# Predictions of a model fitted to DFT for materials that may not exist (not simulated directly)

We ran ML-r2SCAN on the (10-11) facet of Y5Sb3 [P6_3/mcm] and found that its γ_surf is 1.04 J/m².
When the (1-20) facet of BiAl2O3F3 [P-1] is calculated with ML-r2SCAN, the γ_surf is 0.85 J/m².